Machine-learned estimates follow: all values approximate what the named method would give, and none is a calculation or measurement. Some random noise has been added.

Going by ML-HSE06, the neutral complex binding energy for a defect pair in rhombohedral LaAlO3 with a single Be atom replacing Al next to Ti on the Al sublattice should be 4.3 eV.
Method: ML-HSE06; property: binding energy (neutral pair relative to its separate neutral parts, positive if bound); structure: a defect pair in cubic BN with one Mo atom in place of a host B atom next to a single Cr atom replacing B; value: 1.01 eV.
For Al at an interstitial site and an interstitial Zn atom on neighbouring sites in β-Si3N4 (remark: all defects neutral), the ML-HSE06 defect-defect binding energy is 1.6 eV.
Question: For a defect pair in In0.5Ga0.5As, with In and Ga in alternate (001) planes (the real alloy is mostly random) with one Li atom in place of a host Ga atom next to one Zr atom in place of a host Ga atom, what is the neutral binding energy (referenced to the two isolated neutral defects, positive if pairing is favoured) in ML-HSE06? Answer: 1.23 eV.
With the ML-HSE06 functional, the complex binding energy (sum of the two neutral formation energies minus that of the neutral pair) for a defect pair in GaN with P occupying one Ga site next to Sb on the N sublattice works out to about 0.7 eV.
Method: ML-HSE06; property: neutral-pair binding energy (positive when the pair is more stable than its separate neutral parts); structure: the Ru interstitial as a nearest neighbour of a single N interstitial in Al2O3 (R-3c); value: 5.9 eV.
Entry for one Cu atom in an interstitial position as a nearest neighbour of substitutional Y on the Ge site in rutile GeO2: ML-HSE06 defect-pair binding energy (all species neutral, positive for attraction) = about 3.6 eV.
For litharge-type SnO containing Mo at an interstitial site and Te on the O sublattice as nearest neighbours, we find the ML-HSE06 defect-pair binding energy (all species neutral, positive for attraction) to be 0.05 eV.
The ML-HSE06 binding energy (neutral pair relative to its separate neutral parts, positive if bound) for a single Ag atom replacing Mo paired with Sr at a site normally held by Mo at nearest-neighbour distance in monolayer MoS2 is 1.1 eV.
In the case of the S_O substitutional defect with the Ge_Al substitutional defect as its nearest neighbour in α-Al2O3, the binding energy (energy released when two neutral defects form a neutral pair) from ML-HSE06 is about -0.1 eV.
Applied to the nearest-neighbour configuration of an interstitial Au atom and Cl at a site normally held by O in Si2N2O, ML-HSE06 gives the binding energy (cost of moving the two defects far apart, all species neutral) as 2.22 eV.
Within the ML-HSE06 approximation, the association energy (energy released on pairing, with all species neutral) for O at a site normally held by Se as a nearest neighbour of Sn substituting for Mo in monolayer MoSe2 takes the value about 0.3 eV.
For a single Nb interstitial and an interstitial W atom in adjacent positions in the BN (F-43m) lattice, ML-HSE06 gives the neutral-pair binding energy (positive when the pair is more stable than its separate neutral parts) as 4.1 eV.
As for fluorite CaF2 containing P occupying one Ca site and the Mn-on-Ca substitution as nearest neighbours, the pair dissociation energy (energy needed to split the neutral pair into isolated neutral defects) with ML-HSE06 comes out at about 1.24 eV.
For substitutional H on the C site next to the Sr_Si substitutional defect in 4H-SiC, the pair stabilization energy (energy saved by combining two neutral defects into a neutral complex) at the ML-HSE06 level of theory is about 2.9 eV.
